Estimated by a model fitted to DFT

According to ML-estimated HSE06, the Mg–Mo complex (MgSi–MoSi) in 4H-carborundum (remark: shallow levels aren't counted) has a transition level ε(-/0) measured from the VBM of 1.49 eV.
At the ML-HSE06 level, the Al–Sn complex (AlCu–SnCu) in cubic red copper oxide (Pn-3m, no. 224) (remark: shallow levels aren't counted) shows a transition level ε(-/0) measured from the VBM of 1.97 eV.
According to ML-HSE06, the Ga–H complex (Ga(La)–H(i)) in rhombohedral perovskite lanthanum aluminium oxide (remark: shallow levels aren't counted) has a transition level ε(+/2+) measured from the VBM of 0.05 eV.
At the estimated HSE06 level, Ca on In's site next to Ta on In's site in bixbyite In2O3 (Ia-3) shows an association energy for Fermi energy at the conduction band edge (positive = bound) of 0.99 eV.